Surrogate-model predictions

crystal; method; separation work [J m-2]
rhombohedral Ba2BiSbO6 (11-20)/cubic CsPbF3 (110) junction; ML-estimated r2SCAN+rVV10; 0.64
C2/c Cu6Sn5(110) on I41md NbP(001); ML-estimated r2SCAN+rVV10; 3.27
hexagonal WN (10-10)/α-Ti3AlC2 (0001) junction; ML-estimated r2SCAN+rVV10; 4.6
P63/mmc PdTe(10-10) on Im-3m Cr(100); ML-estimated r2SCAN+rVV10; 2.46